Estimates for ideal, clean interfaces

Calculations on the WO$_{2}$(111)–Mg(0001) interface with ML-estimated r²SCAN+rVV10 (remark: this method has passed no lab check, and failed one on pairs that react) yield a work of separation of 1.54 J m⁻².
Calculations on YAg(111) on a PdAs$_{2}$(111) substrate with ML-estimated r²SCAN+rVV10 yield a work of separation of 3.74 J m⁻².
With ML-estimated r²SCAN+rVV10, we obtain for B(10-11) on a BeO(11-20) substrate a work of separation of 1.31 J m⁻².
Calculations on Ni(100) on a Nb$_{6}$C$_{5}$(021) substrate with ML-estimated r²SCAN+rVV10 yield a work of separation of 3.24 J m⁻².
Calculations on TaAs(101) on a Hf$_{5}$Ge$_{3}$(10-11) substrate with ML-estimated r²SCAN+rVV10 yield a work of separation of 3.02 J m⁻².
Calculations on P-31c Ti6O(0001) on P63/mmc LaSeF(0001) with ML-estimated r²SCAN+rVV10 (remark: this method failed a lab check: work of separation) yield a work of separation of 1.47 J m⁻².
Calculations on Cmc21 BaMgF4(010) on Pca21 HfO2(110) with ML-estimated r²SCAN+rVV10 yield a work of separation of 1.22 J m⁻².
With ML-estimated r²SCAN+rVV10, we obtain for ZrIr$_{3}$(100) on a CaO(100) substrate (remark: this method failed a lab check: work of separation) a work of separation of 1.21 J m⁻².
With ML-estimated r²SCAN+rVV10, we obtain for Pnma SnSe(100) on P-4m2 AlInP2(100) [zincblende (110)] a work of separation of 0.54 J m⁻².
With ML-estimated r²SCAN+rVV10, we obtain for NbPd$_{3}$(112) on an YScO$_{3}$(110) substrate (remark: this method failed a lab check: work of separation) a work of separation of 1.89 J m⁻².
With ML-estimated r²SCAN+rVV10, we obtain for Ir$_{3}$Si(101) on a BeO(0001)A substrate (remark: this method failed a lab check: work of separation) a work of separation of 2.02 J m⁻².
With ML-estimated r²SCAN+rVV10, we obtain for ZrN(100) on a NbB$_{2}$(0001) substrate a work of separation of 3.31 J m⁻².
Calculations on hexagonal Co(10-11) on a Na$_{3}$As(0001) substrate with ML-estimated r²SCAN+rVV10 (remark: this method failed a lab check: work of separation) yield a work of separation of 1.3 J m⁻².
With ML-estimated r²SCAN+rVV10, we obtain for Ru(10-11) on a Nb$_{3}$Au(110) substrate a work of separation of 5.51 J m⁻².
Calculations on NiSi(111) on an Ag(100) substrate with ML-estimated r²SCAN+rVV10 yield a work of separation of 2.41 J m⁻².
With ML-estimated r²SCAN+rVV10, we obtain for Ca(100) on a Nb$_{2}$GaC(0001) substrate a work of separation of 2.13 J m⁻².
Calculations on Bi$_{2}$Ru$_{2}$O$_{7}$(111) on a Pd(111) substrate with ML-estimated r²SCAN+rVV10 yield a work of separation of 2.12 J m⁻².
With ML-estimated r²SCAN+rVV10, we obtain for SnO$_{2}$(101) on a Li$_{2}$CN$_{2}$(101) substrate a work of separation of 1.15 J m⁻².
Calculations on ThIr$_{5}$(0001) on an Ac$_{2}$O$_{3}$(0001) substrate with ML-estimated r²SCAN+rVV10 (remark: this method failed a lab check: work of separation) yield a work of separation of 2.07 J m⁻².
Calculations on PdTe(0001) on a ThNi$_{2}$(10-10) substrate with ML-estimated r²SCAN+rVV10 yield a work of separation of 3.6 J m⁻².
Calculations on the AlF$_{3}$(01−12)–Ca(001) interface with ML-estimated r²SCAN+rVV10 (remark: this method failed a lab check: a work of adhesion's change between two substrates) yield a work of separation of 1.09 J m⁻².
Calculations on Ag(111) on a CuAlS$_{2}$(110) substrate with ML-estimated r²SCAN+rVV10 (remark: this method failed a lab check: work of separation) yield a work of separation of 0.87 J m⁻².
Calculations on F-43m GaSb(110) on I4/mmm Ba2SnO4(001) with ML-estimated r²SCAN+rVV10 yield a work of separation of 0.34 J m⁻².
Calculations on R-3m PtTe(0001) on P63/mmc TiSe(10-10) with ML-estimated r²SCAN+rVV10 yield a work of separation of 0.48 J m⁻².